Estimates for ideal, clean interfaces

Task: estimate the ML-estimated r2SCAN+rVV10 result for the YPt3(100) (Pm-3m)/ZrIr3(111) (Pm-3m) interface.
Answer: work of separation per unit area 4.32 J m-2